Estimates, from a fitted model

# ML-estimated band gap [eV]; ML-estimated static dielectric constant
Co2Fe3Y3O12: 1.59 16
CeLi2As2: 0.74 20
La0.2Y0.8H3: 2.40 19
GdEr0.18Lu2.82S6 [P2_1/m, #11]: 2.16 17
ZnSi2: 0.86 18
Er0.25Mo1.81S3: 0.58 16
Ca3Sb0.92As0.08N: 1.25 23
Mo0.6W0.4O3: 2.65 37
LuEuS3: 1.61 16
TiTa2Ba4I4O21: 3.45 19
Rb2KCu3S5: 1.17 10
Cs0.96Rb0.04Cl: 8.08 6.9
Pr3Nb3Bi2O15: 3.39 37
BiS0.4Se0.6F: 1.24 58
H6CoIr4S6: 1.57 10
Al2La4S9: 3.00 17